At the ML-DFT-r2SCAN level, Ba₃La₂F₁₂ (space group P4/mbm) shows an effective mass (holes) of 10.4 m0.
At the ML-DFT-r2SCAN level, Nd₂Hg₃Sb₄S₁₂ (space group P1̄) shows an effective mass (holes) of 1.68 m0.
According to ML-DFT-r2SCAN, CsKGeF6 (space group P312) has an effective mass (holes) of 31.7 m0.
At the ML-r2SCAN+U level, Rb₂Mn₆V₂CS₃O₂₃ (space group P6₃/m) shows an effective mass (holes) of 11.5 m0.
According to ML-r2SCAN+U, BaCr(BO₃)₂ (space group P1̄) has an effective mass (holes) of 2.98 m0.
According to ML-r2SCAN+rVV10, Ca₃Cd₃Hg₃As₄I₆ (space group P6₃/mmc) has an effective mass (holes) of 0.76 m0.
According to ML-DFT-r2SCAN, K₂TeSe₃ (space group P2₁/c) has an effective mass (holes) of 3.9 m0.
According to ML-DFT-r2SCAN, SrLa₂O₄ (space group Cmcm) has an effective mass (holes) of 3.3 m0.
At the ML-r2SCAN+U level, CoInO₃ (space group R3̄) shows an effective mass (holes) of 4.2 m0.
At the ML-DFT-r2SCAN level, Cs₂KY₂InO₆ (space group P1̄) shows an effective mass (holes) of 4.0 m0.
According to ML-r2SCAN+rVV10, ZrSe2Br2 (space group C2/m) has an effective mass (holes) of 1.69 m0.
According to ML-r2SCAN+rVV10, Na6BaCl8 (space group Fm-3m) has an effective mass (holes) of 3.7 m0.
According to ML-DFT-r2SCAN, Zn2GaO2(BO3) (space group P21) has an effective mass (holes) of 4.1 m0.
According to ML-DFT-r2SCAN, MgGa₄Se₇ (space group Pmn2₁) has an effective mass (holes) of 1.47 m0.
At the ML-DFT-r2SCAN level, ZrTa(PO₄)₃ (space group R3c) shows an effective mass (holes) of 5.8 m0.
According to ML-r2SCAN+U, Ba₂FeSeO₆ (space group Fm3̄m) has an effective mass (holes) of 2.51 m0.
At the ML-r2SCAN+rVV10 level, Li₂HgH₄ (space group R3̄) shows an effective mass (holes) of 1.19 m0.
According to ML-r2SCAN+rVV10, CaIr2O4 (space group C2/m) has an effective mass (holes) of 2.08 m0.
At the ML-r2SCAN+U level, KGaCu₂NiF₁₀ (space group P1) shows an effective mass (holes) of 18.9 m0.
At the ML-r2SCAN+rVV10 level, CH₃LaO₇S (space group P4₃) shows an effective mass (holes) of 6.2 m0.
According to ML-r2SCAN+U, NbMo₂O₆ (space group P4₂nm) has an effective mass (holes) of 2.64 m0.
At the ML-r2SCAN+rVV10 level, Sr2BeAs2 (space group Ibam) shows an effective mass (holes) of 0.49 m0.
According to ML-r2SCAN+rVV10, Mg4Te2SeO (space group I-42m) has an effective mass (holes) of 0.89 m0.
At the ML-r2SCAN+U level, SmAgUO₅ (space group P2₁2₁2₁) shows an effective mass (holes) of 5.7 m0.